crystal & symmetry & theory & predicted E$_{g}$ [eV] \\
\hline
triclinic strontium silicofluoride & P$\bar{1}$ & ML-r2SCAN+rVV10 & 7.71 \\
Cu3Ag4Li & I4/mmm & ML-r²SCAN & 0.00 \\
Pb17SbC6O36 & Pm & ML-r2SCAN+rVV10 & 0.31 \\
orthorhombic Co$_{16}$Cu$_{9}$Fe$_{3}$Si$_{4}$ & Pmn2$_{1}$ & ML-r²SCAN & 0.00 \\